Machine-learning estimates for real and hypothetical materials (not calculations):

ML-hybrid DFT (HSE06) run on (001) LaAgMg₂F₈ surface (I4/mmm), from the bulk band edges finished: IP = 7.2 eV